- amorphous Si0.65Mg0.35O0.774N0.584: ML-r²SCAN+rVV10 (remark: a learned potential made the glass) ΔEf -2.13 eV per atom
- niobium in aluminum at 850 K: ML-r2SCAN grain-boundary segregation free energy ΔG_seg -0.36 eV
- tetragonal CaIr2Be2(0 0 1) surface (I4/mmm): ML-r2SCAN E_surf 1.11 J/m²
- BaTh2H6 (P-3m1), (01-12) surface: ML-r2SCAN E_vac − EF 2.24 eV